Calculated results with some random noise added

{"compound": "Si", "space_group": "Fd-3m", "system": "Pt migration by the interstitial mechanism, diamond-cubic, charge 0", "method": "approximate DFT-r2SCAN", "migration barrier for 3D diffusion [eV]": 0.45}
{"compound": "cubic Ge (germanium)", "space_group": "Fd-3m", "system": "vacancy-mediated C diffusion on the Ge sublattice, diamond-cubic, 2- charge state", "method": "approximate DFT-HSE06", "migration barrier for 3D diffusion [eV]": 1.87}
{"compound": "cubic BAs (boron monoarsenide)", "space_group": "F-43m", "system": "Au_i diffusion, zinc-blende, 1- charge state", "method": "approximate DFT-r2SCAN", "(1 1 -1) in-plane migration barrier [eV]": 1.81}
{"compound": "orthorhombic TiSi2 (titanium disilicide)", "space_group": "Fddd", "system": "vacancy-mediated In diffusion on the Ti sublattice, C54", "method": "approximate DFT-r2SCAN", "migration barrier along [1 0 1] [eV]": 4.2}
{"compound": "trigonal SiO2 (silicon(IV) oxide)", "space_group": "P3_221", "system": "Zn_i diffusion, α-quartz, 2+ charge state", "method": "approximate DFT-HSE06", "migration barrier along [0 0 1] [eV]": 0.18}
{"compound": "hexagonal MoS2 (moly disulfide)", "space_group": "P6_3/mmc", "system": "Na_i diffusion, bulk 2H, 1+ charge state", "method": "approximate DFT-r2SCAN", "remark": "r2SCAN's barrier changed by -0.16 eV from the smaller supercell to the larger, so it may not be converged in the cell's size", "(0 0 1) in-plane migration barrier [eV]": 1.57}
{"compound": "cubic Y2O3 (yttrium sesquioxide)", "space_group": "Ia-3", "system": "vacancy-mediated S diffusion on the O sublattice, bixbyite, neutral charge state", "method": "approximate DFT-HSE06", "remark": "At the highest saddle the closed shell isn't the lowest electronic state", "migration barrier for 3D diffusion [eV]": 2.18}
{"compound": "monoclinic Ga2O3 (gallium sesquioxide)", "space_group": "C2/m", "system": "As_i diffusion, β-phase, 5+ charge state", "method": "approximate DFT-r2SCAN", "remark": "r2SCAN's barrier changed by +0.31 eV from the smaller supercell to the larger, so it may not be converged in the cell's size; In r2SCAN a form with the displaced host atom further from the guest, or the host further rearranged, lies up to 0.4 eV below the lowest compact form", "migration barrier along [0 0 1] [eV]": 1.27}
{"compound": "cubic AlAs (aluminium arsenide)", "space_group": "F-43m", "system": "vacancy-mediated In diffusion on the Al sublattice, zinc-blende, 3- charge state", "method": "approximate DFT-HSE06", "migration barrier for 3D diffusion [eV]": 2.11}
{"compound": "monoclinic ZrO2 (zirconium(IV) oxide)", "space_group": "P2_1/c", "system": "Be_i diffusion, monoclinic, 2+ charge state", "method": "approximate DFT-r2SCAN", "migration barrier along [0 0 1] [eV]": 0.49}
{"compound": "rhombohedral Al2O3 (aluminum(III) oxide)", "space_group": "R-3c", "system": "vacancy-mediated N diffusion on the O sublattice, corundum, 1- charge state", "method": "approximate DFT-r2SCAN", "remark": "At the highest saddle the closed shell isn't the lowest electronic state", "migration barrier for 3D diffusion [eV]": 5.37}
{"compound": "rhombohedral YOF (yttrium oxide fluoride)", "space_group": "R-3m", "system": "W_i diffusion, rhombohedral, 6+ charge state", "method": "approximate DFT-r2SCAN", "remark": "r2SCAN's barrier changed by -1.82 eV from the smaller supercell to the larger, so it may not be converged in the cell's size; In r2SCAN another form that isn't compact lies up to 0.2 eV below the one that the barrier counts from; In r2SCAN the search met a form with two or more host atoms on other elements' sites, 4.0 eV under the path's top; The r2SCAN search in 96 sites also met a path whose top is at only about 1.3 eV; The lowest form's or the saddle's largest moves, in the smaller cell and then in HSE06, add up to over 0.8 Å, so HSE06's value is less sure", "(0 0 1) in-plane migration barrier [eV]": 1.52}
{"compound": "trigonal La2O3 (lanthanum sesquioxide)", "space_group": "P-3m1", "system": "W_i diffusion, hexagonal, 2+ charge state", "method": "approximate DFT-r2SCAN", "(0 0 1) in-plane migration barrier [eV]": 2.32}
{"compound": "TiO2", "space_group": "P42/mnm", "system": "Mg migration by the vacancy mechanism, rutile, on Ti's site, paired with a vacancy of Ti, charge -6", "method": "approximate DFT-r2SCAN", "remark": "1 of the search's elastic bands or relaxations gave no result, which could hide a lower path; The guest and the vacancy have formal charges of one sign, so they may repel, and be kept together only by the definition", "migration barrier for 3D diffusion [eV]": 1.8}
{"compound": "cubic MgO (magnesium monoxide)", "space_group": "Fm-3m", "system": "Ge_i diffusion, rock-salt, 2+ charge state", "method": "approximate DFT-r2SCAN", "migration barrier for 3D diffusion [eV]": 1.82}
{"compound": "cubic BN (boron nitride)", "space_group": "F-43m", "system": "vacancy-mediated Sc diffusion on the B sublattice, zinc-blende, 3- charge state", "method": "approximate DFT-r2SCAN", "migration barrier for 3D diffusion [eV]": 4.59}
{"compound": "tetragonal HfSiO4 (hafnium(IV) silicate)", "space_group": "I4_1/amd", "system": "N_i diffusion, zircon-type, 3- charge state", "method": "approximate DFT-HSE06", "migration barrier along [0 1 0] [eV]": 1.71}
{"compound": "LiTaO3", "space_group": "R3c", "system": "F migration by the vacancy mechanism, rhombohedral, on O's site, paired with a vacancy of O, charge +1", "method": "approximate DFT-r2SCAN", "barrier to migration along, but not necessarily only along, [1 2 -1] [eV]": 2.02}
{"compound": "tetragonal GaInAs2", "space_group": "P-4m2", "system": "H_i diffusion, ordered zinc-blende, 1+ charge state", "method": "approximate DFT-r2SCAN", "migration barrier along [0 1 0] [eV]": 0.27}
{"compound": "WS2", "space_group": "P63/mmc", "system": "Br migration by the interstitial mechanism, bulk 2H, charge -1", "method": "approximate DFT-r2SCAN", "remark": "r2SCAN's barrier changed by -0.40 eV from the smaller supercell to the larger, so it may not be converged in the cell's size", "(0 0 1) in-plane migration barrier [eV]": 1.57}
{"compound": "Cu2O", "space_group": "Pn-3m", "system": "Mg migration by the interstitial mechanism, cuprite, charge +2", "method": "approximate DFT-r2SCAN", "remark": "The lowest form's or the saddle's largest moves, in the smaller cell and then in HSE06, add up to over 0.8 Å, so HSE06's value is less sure", "migration barrier for 3D diffusion [eV]": 0.6}
{"compound": "orthorhombic HfO2 (hafnium(IV) oxide)", "space_group": "Pca2_1", "system": "Pd_i diffusion, polar orthorhombic, 2+ charge state", "method": "approximate DFT-r2SCAN", "migration barrier along [0 0 1] [eV]": 1.81}
{"compound": "orthorhombic Si2N2O (disilicon dinitride oxide)", "space_group": "Cmc2_1", "system": "Ge_i diffusion, orthorhombic, 2+ charge state", "method": "approximate DFT-r2SCAN", "migration barrier along [0 0 1] [eV]": 0.75}